P42/mnm IrO2(100) on P21/c Pb2O3(100) was studied in ML-r²SCAN+rVV10 with HSE06 band edges (remark: this method failed a lab check), where its Schottky barrier Φ_n equals 0.5 eV.

Within ML-HSE06 hybrid DFT, C13H18N2O in P2_1, No. 4 is found to have a clamped-ion dielectric permittivity ε(∞) of 2.6.

Tl2Mg3Br8 in Cmmm, No. 65 was studied in ML-r²SCAN+rVV10, where its estimated band gap equals 3.7 eV.

Y3Ta3Ti6AgIr5 in P4/mmm, No. 123 was studied in ML-HSE06 hybrid DFT, where its estimated band gap equals 0.0 eV.

Within an ML model of a learned potential, melt-quenched amorphous gallium-germanium-antimony-sulfur (29 at.% Ga, 5 at.% Ge, 8 at.% Sb and 58 at.% S) is found to have a density ρ of 3.5 g cm⁻³.

amorphous Si68Al13B12Ni7 oxide was studied in ML-r2SCAN meta-GGA (remark: a learned potential made the glass), where its static dielectric constant equals 4.3.

MnRu on a-Al2O3, interfacial oxygen 2 nm⁻² was studied in ML-r2SCAN meta-GGA (remark: a learned potential made the glass; this method failed a lab check), where its effective work function equals 4.7 eV.

Within ML-HSE06 with spin–orbit coupling, the MgSTe (Te fraction 0.5625)–Al0.6875Ga0.3125As0.4375Sb0.5625 heterointerface, coherently strained to (001)-oriented ZnTe (remark: this method failed a lab check) is found to have a barrier height for electrons going from MgS0.4375Te0.5625 to Al0.6875Ga0.3125As0.4375Sb0.5625 of -0.2 eV.

Within ML-DFT (PBEsol), Mg3Al8Si3P14 in P1, No. 1 is found to have an estimated band gap of 1.6 eV.

Sr3Nb4O12F2 in C2/c was studied in ML-r2SCAN meta-GGA, where its estimated band gap equals 3.4 eV.

Within ML-r2SCAN meta-GGA, crystalline RuMo on a-HfO2 (remark: a learned potential made the glass) is found to have a work per unit area to separate the interface without relaxation of 2.5 J/m2.

Ag3ScGeO5 in C2/m was studied in ML-HSE06 hybrid DFT, where its estimated band gap equals 2.0 eV.